Rough figures, taken from calculations and perturbed at random.

System: the interface of In0.1875Al0.125Ga0.6875Sb with AlGaSb (Al fraction 0.375) (substrate: GaSb(001)); functional: approximate HSE06 + spin-orbit coupling; conduction band offset ΔE_c (positive if lower in In0.1875Al0.125Ga0.6875Sb): about 0.22 eV.
The conduction band offset ΔE_c (positive if lower in In0.4375Al0.5625As0.375Sb0.625) that approximate HSE06 + spin-orbit coupling assigns to the interface of In0.4375Al0.5625As0.375Sb0.625 with InAsSb (Sb fraction 0.125) (substrate: AlSb(001)) is about -1.21 eV.
The table lists the approximate HSE06 + spin-orbit coupling conduction band offset ΔE_c (positive if lower in Al0.375Ga0.625N) for the interface of AlGaN (Al fraction 0.375) with In0.1875Al0.5Ga0.3125N (substrate: GaN(0001)) as about -0.38 eV.
For the interface of BiScO3 with LaAl0.25Sc0.75O3 (substrate: GdScO3(001)) (remark: this method failed a lab check: barrier for electrons), we find the approximate dielectric-dependent hybrid + spin-orbit coupling conduction band offset ΔE_c (positive if lower in BiScO3) to be about 1.63 eV.
For the conduction band offset ΔE_c (positive if lower in Sr0.5Pb0.5Zr0.75Ti0.25O3) of the interface of Sr0.5Pb0.5Zr0.75Ti0.25O3 with PbSn0.5Ti0.5O3 (substrate: PbSn0.5Ti0.5O3(001)) (remark: this method failed a lab check: barrier for electrons), approximate dielectric-dependent hybrid + spin-orbit coupling yields -0.27 eV.
System: the interface of InAlAs (In fraction 0.1875) with In0.25Ga0.75As0.5P0.5 (substrate: GaAs(001)); functional: approximate HSE06 + spin-orbit coupling; conduction band offset ΔE_c (positive if lower in In0.1875Al0.8125As): about 0.0 eV.
The conduction band offset ΔE_c (positive if lower in La0.5Y0.5ScO3) for the interface of La0.5Y0.5ScO3 with LaScO3 (substrate: SrSnO3(001)) (remark: this method failed a lab check: barrier for electrons), according to approximate dielectric-dependent hybrid + spin-orbit coupling, is 0.05 eV.
For the interface of GaAsP (P fraction 0.6875) with AlGaP (Al fraction 0.9375) (substrate: AlP(001)), we find the approximate HSE06 + spin-orbit coupling conduction band offset ΔE_c (positive if lower in GaAs0.3125P0.6875) to be -0.72 eV.
For the conduction band offset ΔE_c (positive if lower in Al0.8125Ga0.1875As0.125P0.875) for Al0.8125Ga0.1875As0.125P0.875/Al0.1875Ga0.8125P on GaP(001), the approximate HSE06 + spin-orbit coupling value is 0.41 eV.
Note that the approximate HSE06 + spin-orbit coupling conduction band offset ΔE_c (positive if lower in Al0.4375Ga0.5625As) for the interface of AlGaAs (Al fraction 0.4375) with GaAs (substrate: GaAs(110)) is -0.41 eV.
Using approximate dielectric-dependent hybrid + spin-orbit coupling, we find that the conduction band offset ΔE_c (positive if lower in PbZr0.25Sn0.75O3) for the interface of PbZr0.25Sn0.75O3 with YInO3 (substrate: PbZr0.25Sn0.75O3(001)) (remark: this method failed a lab check: barrier for electrons) is 0.60 eV.
Question: For the interface of InAs with In0.1875Al0.8125As0.5Sb0.5 (substrate: InAs(001)), what is the conduction band offset ΔE_c (positive if lower in InAs) in approximate HSE06 + spin-orbit coupling? Answer: 1.1 eV.
With approximate dielectric-dependent hybrid + spin-orbit coupling, the conduction band offset ΔE_c (positive if lower in β-AlGaO3) for the interface of β-AlGaO3 with β-(Al0.25Ga0.75)2O3 (substrate: β-Al0.25Ga1.75O3(−201)) is about -0.6 eV.
Q: What is the approximate HSE06 + spin-orbit coupling conduction band offset ΔE_c (positive if lower in GaAs0.875P0.125) for GaAs0.875P0.125/Al0.25Ga0.75As on GaAs(001)? A: 0.2 eV.
The approximate HSE06 + spin-orbit coupling functional places the conduction band offset ΔE_c (positive if lower in In0.125Al0.4375Ga0.4375Sb) for the interface of In0.125Al0.4375Ga0.4375Sb with InAs0.125P0.3125Sb0.5625 (substrate: GaSb(110)) at about -0.64 eV.
If you need the conduction band offset ΔE_c (positive if lower in In0.4375Al0.5625P) for the interface of InAlP (In fraction 0.4375) with In0.25Ga0.75As0.125P0.875 (substrate: GaAs(001)), approximate HSE06 + spin-orbit coupling gives 0.07 eV.
For AlAs0.625Sb0.375/GaAs0.5Sb0.5 on InP(001), the conduction band offset ΔE_c (positive if lower in AlAs0.625Sb0.375) expected from approximate HSE06 + spin-orbit coupling is -0.20 eV.
Using approximate HSE06 + spin-orbit coupling, we find that the conduction band offset ΔE_c (positive if lower in In0.9375Ga0.0625P) for the interface of InGaP (In fraction 0.9375) with In0.75Al0.25As0.75P0.25 (substrate: InP(001)) is about -0.04 eV.
